Surrogate-model predictions

titanium aluminide (101)/spinel-type magnesium gallate (001) stack / ML-estimated r²SCAN+rVV10 (remark: this method failed a lab check: a work of adhesion's change between two substrates) / interfacial work of separation: 1.27 J/m2
lanthanum(001)/rock salt-type vanadium carbide (001) stack / ML-estimated r²SCAN+rVV10 (remark: this method has passed no lab check, and failed one on pairs that react) / interfacial work of separation: 2.34 J/m2